Learned estimates of DFT results for known or invented materials (not simulated directly)

Within ML-r²SCAN, the (100) face of HfTi5N4 (C2/m) is found to have a surface formation energy of 1.70 J/m².
The (001) surface of Ba2W (C2/m) was studied in ML-r²SCAN, where its surface formation energy equals 0.22 J/m².